# Machine-learning estimates (not simulated directly)

[ML-r2SCANh] monoclinic CuCaO2 (P2_1/m): ε_s = 12.5
[ML-r2SCAN+rVV10 with HSE06 band edges] ML GeSe in contact with NbC(100) (remark: this method failed a lab check): E_c − E_F at the interface = 0.49 eV
[ML-r2SCAN+rVV10] film of Ta(111) on cubic LaAlO3(110) (remark: this method failed a lab check): work of separation per unit area = 2.12 J/m^2
[ML-r²SCAN] YTi3N5 (Cmcm), neutral N vacancy, N-rich: defect formation energy = 1.15 eV
[ML-PBEsol with spin–orbit coupling] trigonal ScSb (P-3m1): room-temperature resistivity = 20.3 μΩ·cm
[ML-r2SCAN+U] trigonal NiCa7O8 (P3m1), one calcium and one nickel atom with their lattice sites swapped, charge: 0: E_f (close antisite pair) = 0.51 eV
[ML-r²SCAN] Y21Hf15.8O63.2 glass (remark: a learned potential made the glass): static dielectric constant = 19.1
[ML-HSE06 with spin-orbit coupling where it matters, averaged at 300 K, over all directions] orthorhombic InZn2PS2 (Imm2): HSE06 mean hole effective mass m_h* = 0.53 m_e
[ML-r2SCAN with HSE06 band edges] V3B2/c-BN(110) (remark: this method failed a lab check): E_c − E_F at the interface = 3.07 eV
[ML-r²SCAN] cubic Tc2NbTi (Fm-3m), (100) face: specific surface energy = 3.12 J/m^2
[ML-r²SCAN] amorphous Cu40Ti39Ge21 oxide (remark: a learned potential made the glass): static dielectric constant = 16.7
[an ML model of a dielectric-dependent hybrid with spin–orbit coupling] Ca0.5Pb0.5Hf0.5Ti0.5O3/SrxPb1−xZrO3 (x = 0.5) heterojunction, coherently strained to (001)-oriented Sr0.5Pb0.5Sn0.75Ti0.25O3 (remark: this method failed a lab check): VBO (first layer relative to the second layer) = 0.11 eV
[ML-r2SCAN+rVV10 with HSE06 band edges] R3m KNO3(11-20) on I-42d AgAlTe2(101): VBO (film relative to the substrate) = -3.61 eV
[ML-r2SCAN+rVV10 with HSE06 band edges] film of Ni2Si(001) on ScAlN2(110) [wurtzite (10-10)] (remark: this method failed a lab check): E_c − E_F at the interface = 1.90 eV
[ML-r²SCAN] non-crystalline iron-cobalt-boron (75 at.% Fe, 15 at.% Co and 10 at.% B) (remark: a learned potential made the glass): formation energy per atom (E_form) = 0.07 eV per atom
[ML-r2SCAN with HSE06 band edges] monoclinic Sn2Al2O7 (P2_1/c), Sn antisite on the Al site (remark: further charges may be stable): E(0/+1) - E_VBM = 3.73 eV